These calculated values have been blurred a little, so none is exact

zinc-blende GaP, O at a P site next to a V_Ga vacancy by approximate HSE06 (remark: v_Ga can rearrange into a lower defect) => neutral-state association energy 2.15 eV
α-GaN, interstitial nitrogen beside a Si_Ga substitution by approximate HSE06 => binding energy (Fermi level at the valence band's top) -0.98 eV
polar orthorhombic HfO2, complex of Al in place of one Hf atom and an O vacancy by approximate HSE06 => neutral binding energy 3.64 eV
InGaZnO4 [P2/m], nearest-neighbour configuration of an empty Zn lattice site and Al at a site normally held by Ga, an ordered alloy by approximate HSE06 (remark: Al_Ga–v_Zn can rearrange into a lower defect) => binding energy when E_F lies at the conduction band's bottom 0.17 eV
monoclinic ZrO2, Hf substituting for Zr adjacent to interstitial F by approximate HSE06 (remark: Hf_Zr–F_i can rearrange into a lower defect) => energy of the 0/-1 transition above the valence band top 0.86 eV
Hf0.5Zr0.5O2 in hafnia's polar orthorhombic form, with Hf and Zr in alternate (001) planes, La_Zr-Mg_Hf complex by approximate HSE06 (remark: the host may rearrange around La_Zr–Mg_Hf(0); the host may rearrange around La_Zr–Mg_Hf(-1)) => 0/-1 charge-state transition energy above the VBM 0.8 eV
α-Al2O3 [R-3c], complex of Ge on the Al sublattice and one Y atom in place of a host Al atom at nearest-neighbour separation by approximate HSE06 (remark: Ge_Al–Y_Al(-3) may not be converged; some electrons of Ge_Al–Y_Al(-3) may be the host's own; some electrons of Ge_Al(-3) may be the host's own) => binding energy at E_F = the conduction band's bottom 1.19 eV
cubic GaAs, complex of a single As atom replacing Ga and a single Te atom replacing As at nearest-neighbour separation by approximate HSE06 => binding energy (positive if they attract) (Fermi level at the conduction band's bottom) 0.29 eV
wurtzite AlN, complex of substitutional O on the N site and one Mg atom in place of a host Al atom at nearest-neighbour separation by approximate HSE06 (remark: at or just beyond a band edge in HSE06) => 0/-2 level relative to the VBM 6.02 eV
4H-SiC [P63mc], Si vacancy in the first coordination shell of S occupying one C site by approximate HSE06 (remark: S_C–v_Si can rearrange into a lower defect) => position of the +1/0 level above the VBM 1.67 eV
sinoite (Si2N2O), complex of a B_Si substitution and a H atom at an interstitial site by approximate HSE06 => transition level above valence band (+1/0) 0.71 eV
β-Ga2O3, In at a site normally held by Ga as a nearest neighbour of Cl occupying one O site by approximate HSE06 => neutral binding energy 0.31 eV
hexagonal La2O3, F on O's site next to a vacancy of O by approximate HSE06 (remark: a level of v_O(-1) may be missing) => fixed-charge binding energy for F_O(-1) + v_O(-1) → F_O–v_O(-2) 0.2 eV
α-quartz SiO2, O monovacancy with N on the O sublattice as its nearest neighbour by approximate HSE06 (remark: N_O–v_O(+1) has rearranged away from the named sites) => binding energy of the pair in charge state +1 3.94 eV
2H-MoS2, Mo monovacancy as a nearest neighbour of C on the S sublattice by approximate HSE06 (remark: C_S–v_Mo can rearrange into a lower defect) => thermodynamic charge transition level (0/-1) from the valence band 0.71 eV
B4 ZnO, N_O-Li_i pair by approximate HSE06 => binding energy when E_F lies at mid-gap 0.7 eV